- K₂Rb₂Ti₂Ga₃Se₁₀ (C2/c): ML-r2SCAN+rVV10 mean electron mass 6 electron masses
- SmHP₄O₁₂ (P-1): ML-r2SCAN+U mean electron mass 0.6 electron masses
- LiBiSe₂ (Fd-3m): ML-r²SCAN mean electron mass 0.3 electron masses
- Ca2RhRuO6 (P21/c): ML-r²SCAN mean electron mass 1.7 electron masses
- KNaTcBr6 (P-31c): ML-r2SCAN+rVV10 mean electron mass 13 electron masses
- Tl₂LiIrCl₆ (R3): ML-r²SCAN mean electron mass 1.4 electron masses
- Ba₂AlMoO₆ (Cc): ML-r2SCAN+U mean electron mass 2.5 electron masses
- Cs₃LaBi₂O₆ (C2/m): ML-r2SCAN+rVV10 mean electron mass 0.9 electron masses
- LiNbFeGe (F-43m): ML-r²SCAN mean electron mass 0.5 electron masses
- C₆Na₂NF₅ (Cc): ML-r2SCAN+rVV10 mean electron mass 4 electron masses
- Cs₄CuAgAs₂ (C2/m): ML-r2SCAN+rVV10 mean electron mass 0.4 electron masses
- SrBi₂F₁₂ (P-1): ML-r2SCAN+rVV10 mean electron mass 1.0 electron masses
- lead tetrafluoride (P2₁2₁2₁): ML-r²SCAN mean electron mass 0.6 electron masses
- Cs₂RbAcBr₆ (P2₁/c): ML-r2SCAN+rVV10 mean electron mass 0.4 electron masses
- Ca₂La₂PbW₃O₁₂ (P1): ML-r2SCAN+U mean electron mass 3 electron masses
- Mg4AlIn4B3O16 (P21/m): ML-r²SCAN mean electron mass 0.4 electron masses
- RbInPo2 (I4/mcm): ML-r2SCAN+rVV10 mean electron mass 0.25 electron masses
- Np₂Tl₄SnPbBr₁₆ (P2/m): ML-r2SCAN+rVV10 mean electron mass 22 electron masses
- Ba₂MnF₆ (I4/mmm): ML-r2SCAN+U mean electron mass 0.6 electron masses
- B₄H₁₂C₇SeO₃ (P-1): ML-r2SCAN+rVV10 mean electron mass 5 electron masses
- MgZnNi₄O₈ (C2/m): ML-r2SCAN+U mean electron mass 1.2 electron masses
- BeGe(PO₄)₂ (C2/c): ML-r²SCAN mean electron mass 0.7 electron masses
- mercury indium sulfide (I-42m): ML-r²SCAN mean electron mass 0.18 electron masses
- HfTiCo₂Sb₂ (Pm): ML-r²SCAN mean electron mass 1.8 electron masses
- La₂ZrHgW₄S₁₃ (P2₁): ML-r²SCAN mean electron mass 1.7 electron masses
- MnH₂S₂O₈ (P2₁/c): ML-r2SCAN+U mean electron mass 0.6 electron masses
- potassium bismuth tungstate (C2/c): ML-r²SCAN mean electron mass 2.1 electron masses
- Zr₂Ti₄Si₃O₁₈ (P-3): ML-r²SCAN mean electron mass 5 electron masses
- CdSnSe₂ (R3m): ML-r2SCAN+rVV10 mean electron mass 0.3 electron masses
- H₃₃C₃₄NO₆ (P-1): ML-r²SCAN mean electron mass 14 electron masses
- Bi₂Cu₂Al₂Se₃Cl₈ (P6₃/m): ML-r2SCAN+rVV10 mean electron mass 0.6 electron masses
- C₃H₇BaN₃O₃S₃ (P2₁/c): ML-r2SCAN+rVV10 mean electron mass 4 electron masses